Rough figures, taken from calculations and perturbed at random

approximate r²SCAN gives manganese interstitial migration in 3C-SiC (F-43m) (charge state +1) (remark: At the highest saddle the closed shell isn't the lowest electronic state; If the spin changes on the way, to 4 unpaired electrons, the barrier in r2SCAN could be as low as 2.45 eV; If the spin changes on the way, to 4 unpaired electrons, the barrier in HSE06 could be as low as 2.24 eV; If the spin changes on the way, to 2 unpaired electrons, the barrier in r2SCAN in the smaller cell could be as low as 3.25 eV) a migration barrier (in all three dimensions) of 3.83 eV.
approximate HSE predicts that nitrogen interstitial migration in θ-Al2O3 (C2/m) (charge state -3) has a migration barrier (along [0 1 0]) of 2.21 eV.